| Formula | Space group | System | Functional | Remark | Result |
|---|---|---|---|---|---|
| MnCu6Ag2 | No. 139 | (211) facet | ML-r²SCAN | - | work function φ 4.36 eV |
| ZnGaSn8Au4 | C2/m | (10-1) surface | ML-r2SCAN+rVV10 | - | work function φ 4.38 eV |
| I-42d CuInSe2(101) on P63mc ScN(11-20) | - | - | ML-r2SCAN+rVV10 with HSE06 band edges | - | VBO (CuInSe2 − ScN) 0.55 eV |
| CrWO2Cl4 | No. 12 | - | ML-r2SCAN+U and HSE06 | - | total (electronic + ionic) dielectric constant 8.7 |
| SrCa3(CO3)4 | No. 155 | - | ML-r²SCAN | - | effective mass of holes 5.1 mₑ |
| SrHfO3 | Pnma | interstitial Hf, in the growth that favours it most | ML-r2SCAN with HSE06 band edges | further charges may be stable | formation energy (EF = Eg/2) 0.84 eV |
| amorphous SiO2/HfO2 stack with an oxide layer whose cations are 75% aluminum and 25% neodymium | - | - | ML-r²SCAN | a learned potential made the glass; this method failed a lab check; the HfO2 is largely crystalline | threshold voltage shift ΔVth -0.125 V |
| Na3Ir2 | No. 123 | - | ML-r2SCAN+rVV10 | - | rigidity modulus 18.7 GPa |